At the ML-DFT (r2SCAN) level, amorphous Al0.86Si0.14O1.303N0.178 (remark: a learned potential made the glass) shows a static dielectric constant ε0 of 8.

According to ML-DFT (r2SCAN), amorphous Si54Ca46 oxynitride with 52% N (remark: a learned potential made the glass) has a static dielectric constant ε0 of 11.